Machine-learning estimates, not calculations

bulk hexagonal BN, Ba_B-C_i complex; ML-HSE06 (remark: shallow levels aren't counted); transition level below conduction band (+2/+1): 5.29 eV
La2O3 (P-3m1), Y in interstitial configuration in charge state +3, hexagonal; surrogate r2SCAN; migration barrier: 1.67 eV
zinc-blende InP (F-43m), nearest-neighbor pair of a tin atom occupying an indium site and a Ga_P substitution; estimated HSE06; binding energy at E_F = the conduction band's bottom: 1 eV
α-quartz SiO2, nearest-neighbour configuration of the N_O substitutional defect and a single Sc atom replacing Si; estimated HSE06 (remark: shallow levels aren't counted); E(0/-1) − E_VBM: 3.2 eV
4H-SiC (P63mc), Mg atom occupying a Si site beside an Al_C substitution; ML-predicted HSE06; pair binding energy for a Fermi level at the conduction band's bottom: -1.31 eV
monoclinic ZrO2, C on Zr's site next to interstitial Co; ML-HSE06; energy gain upon C_Zr(-2) + Co_i(-1) → C_Zr–Co_i(-3): 2.69 eV
molybdenite (MoS2) (P63/mmc), Hf occupying one Mo site and a single Hf atom replacing Mo on neighbouring sites; estimated HSE06; binding energy (positive if they attract) (Hf_Mo(-2) + Hf_Mo(-1) → Hf_Mo–Hf_Mo(-3)): -0.57 eV
β-Ga2O3 (C2/m), zinc replacing a gallium atom next to an extra, interstitial nitrogen atom; ML-predicted HSE06; binding energy, neutral complex from neutral partners: 2.15 eV
zinc-blende GaP, interstitial S atom [+1]; estimated r2SCAN; migration barrier: 1.27 eV
silicon, Pt_Si substitution next to interstitial Cr; ML-estimated HSE06 (remark: shallow levels aren't counted); transition level below conduction band (+1/0): 0.78 eV
o-HfO2 (Pca21), P on Hf's site next to interstitial Be; estimated HSE06; binding energy of the -3 complex: 1.85 eV
bulk 2H-WS2, I_S-Si_W pair; ML-predicted HSE06; binding energy for I_S(+1) + Si_W(-1) → I_S–Si_W(0): 0.76 eV
anatase TiO2, Fe substituting for Ti paired with a V_O vacancy; estimated HSE06; charge-conserving binding energy for Fe_Ti(+1) + v_O(+2) + h⁺ → Fe_Ti–v_O(+4): -0.03 eV
zinc-blende SiGe (F-43m), B at a site normally held by Si and Pd occupying one Ge site on neighbouring sites, an ordered alloy; ML-estimated HSE06 (remark: shallow levels aren't counted); transition level above valence band (0/-1): 0.45 eV
HfZrO4 (Pc), Li interstitial adjacent to the Sr_Hf substitutional defect, an ordered alloy; ML-predicted HSE06; pair binding energy at total charge +2: 0.15 eV
HfSiO4 (I41/amd), nearest-neighbour configuration of Mn at a site normally held by Hf and As occupying one O site; surrogate HSE06 (remark: shallow levels aren't counted); +4/+3 level, VBM-referenced: 1.03 eV
diamond, +2 state of Se(i); surrogate HSE06; migration barrier: 4.82 eV
wurtzite AlN, Ge atom occupying an Al site next to a Mn_Al substitution; ML-HSE06 (remark: shallow levels aren't counted); transition level above valence band (+1/0): 1.75 eV
GaAs (F-43m), Sr_Ga-V_Ga pair carrying total charge -4, zinc-blende; ML-estimated HSE06; migration barrier: 2.38 eV
alpha-Al2O3, complex of Fe at a site normally held by Al and O at an interstitial site at nearest-neighbour separation; estimated HSE06; binding energy of the pair in charge state 0: 0.47 eV
zinc-blende AlAs, Ta(Al) diffusing via V(Al) in charge state -2; ML-r2SCAN; energy barrier for diffusion (excluding formation): 2.08 eV
quartz-type GeO2, Y in place of one Ge atom beside Mg on the Ge site; estimated HSE06; binding energy (positive if they attract) (Mg_Ge(-1) + Y_Ge(-1) → Mg_Ge–Y_Ge(-2)): 0.2 eV
Rh (Fm-3m), vacancy-mediated In diffusion, fcc, on Rh's site, paired with a vacancy of Rh; surrogate r2SCAN; migration enthalpy: 2.02 eV
wurtzite ZnO, indium atom occupying a zinc site beside hafnium on the zinc site; surrogate HSE06; charge-neutral pair binding energy: -0.87 eV
rhombohedral LaAlO3, complex of a single B atom replacing Al and Al on the La sublattice at nearest-neighbour separation; ML-estimated HSE06; binding energy associated with Al_La(-1) + B_Al(0) → Al_La–B_Al(-1): 0.23 eV
2H-WSe2, Al_W-Re_W pair; ML-HSE06; neutral binding energy: 1.37 eV
ZnS (F-43m), Sb in interstitial configuration [0], zinc-blende; estimated r2SCAN; diffusion barrier: 0.71 eV
fluorite CaF2, Se on the F sublattice directly beside Y occupying one Ca site; ML-predicted HSE06 (remark: shallow levels aren't counted); transition level above valence band (+1/0): 3.59 eV
InGaZnO4 (P2/m), rhenium atom occupying an indium site next to scandium at a gallium site, an ordered alloy; estimated HSE06; energy lowering upon pairing, Re_In(+1) + Sc_Ga(0) → Re_In–Sc_Ga(+1): 0.12 eV
zinc-blende GaSb (F-43m), complex of iron on the gallium site and a tungsten atom occupying a gallium site; ML-HSE06 (remark: shallow levels aren't counted); 0/-1 ionization level above the VBM: 0.68 eV
C-type Sc2O3, substitutional Zr on the Sc site directly beside one Be atom in place of a host Sc atom; surrogate HSE06 (remark: shallow levels aren't counted); thermodynamic 0/-2 level above the valence band: 5.37 eV
zinc-blende CdTe, Nb on the Cd sublattice in the first coordination shell of interstitial Na; ML-predicted HSE06; binding energy for Nb_Cd(+1) + Na_i(+1) → Nb_Cd–Na_i(+2): -0.22 eV